Estimates, from a fitted model

ML-estimated lattice contribution to the thermal conductivity [W/mK]
Eu3Al4As6 | 4.46
RuSn0.33Sb2Te0.67 | 1.58
C0.95B0.05 | 394
CaGa2P2 | 7.4
TiSn2 (No. 180) | 3.27
RuCuSb6 (Im-3) | 1.99
K2NaP (Fm-3m) | 0.88
Ta14Y2Co3 | 8.3
YbSb2Se2 | 1.51
NbZnRh2 | 7.5
CaBe2Sb2 | 7.5
Eu0.98Fe3.8Ru0.2P12.08 | 9.6
BaGaAgS3 (No. 12) | 1.02
RuGe0.26Mg2Te0.74 | 2.41
ZrTeS | 3.25
Bi1.1Sb0.9Te3 | 1.12
La2Cu5O5 | 2.24
Nd5In2Sb6 | 2.30
Ca0.2Sr0.8Dy2O4 | 2.24
EuZn2Tl2 | 1.74
InP0.98Sb0.02 | 38.8
ZnCuP | 2.14
FeNd0.01Sb1.99Te | 1.73
Mg0.99Ag1.02As0.9702P0.0198 | 1.20